Estimated by a model fitted to DFT

{"compound": "monoclinic ZrO2", "space_group": "P21/c, monoclinic", "system": "interstitial Cl atom neighboring Ge at the Zr position", "method": "surrogate HSE06", "binding energy for Ge_{Zr} (q = 0) + Cl_{i} (q = +1) → (Ge_{Zr}–Cl_{i}) (q = +1) (energy released on pairing) [eV]": 0.73}
{"compound": "α-quartz GeO2", "space_group": "P3121", "system": "Al on Ge's site next to Cd on Ge's site", "method": "surrogate HSE06", "binding energy for Fermi energy at mid-gap (energy released on pairing) [eV]": -0.33}
{"compound": "wurtzite GaN", "space_group": "P63mc", "system": "In on Ga's site next to Sn on Ga's site", "method": "surrogate HSE06", "binding energy for neutral defects (energy released on pairing) [eV]": -0.02}
{"compound": "diamond (C)", "system": "Cl substitutional neighboring a Be substitutional", "method": "estimated HSE06", "binding energy for Fermi energy at the conduction band edge (energy released on pairing) [eV]": 1.98}
{"compound": "4H-SiC", "system": "interstitial K atom neighboring Mg at the Si position", "method": "ML-estimated HSE06", "binding energy for Mg_{Si} (q = -2) + K_{i} (q = +1) → (Mg_{Si}–K_{i}) (q = -1) (energy released on pairing) [eV]": 1.4}
{"compound": "low quartz (SiO2)", "system": "Y at the Si position neighboring S at the O position", "method": "surrogate HSE06", "binding energy for S_{O} (q = +1) + Y_{Si} (q = +1) → (S_{O}–Y_{Si}) (q = +2) (energy released on pairing) [eV]": 3.55}
{"compound": "Si", "system": "interstitial Cr atom neighboring an interstitial Co atom", "method": "estimated HSE06", "binding energy for neutral defects (energy released on pairing) [eV]": 0.58}
{"compound": "cubic Sc2O3", "system": "Sc vacancy neighboring Y at the Sc position", "method": "ML-estimated HSE06", "binding energy for Fermi energy at mid-gap (energy released on pairing) [eV]": 0.19}
{"compound": "ZnO", "system": "interstitial Ni atom neighboring K at the Zn position", "method": "ML-predicted HSE06", "binding energy for K_{Zn} (q = -1) + Ni_{i} (q = +2) → (K_{Zn}–Ni_{i}) (q = +1) (energy released on pairing) [eV]": 1.42}
{"compound": "bixbyite Y2O3", "system": "Hf at the Y position neighboring Ga at the Y position", "method": "ML-HSE06", "binding energy for Ga_{Y} (q = +1) + Hf_{Y} (q = +1) → (Ga_{Y}–Hf_{Y}) (q = +2) (energy released on pairing) [eV]": 0}
{"compound": "ferroelectric orthorhombic HfO2", "system": "interstitial H atom neighboring I at the O position", "method": "ML-estimated HSE06", "binding energy for I_{O} (q = +5) + H_{i} (q = +1) → (I_{O}–H_{i}) (q = +6) (energy released on pairing) [eV]": -0.51}
{"compound": "InP", "system": "Sb at the In position neighboring O at the P position", "method": "ML-predicted HSE06", "binding energy for O_{P} (q = 0) + Sb_{In} (q = +1) + e⁻ → (O_{P}–Sb_{In}) (q = 0) (energy released on pairing) [eV]": 1.29}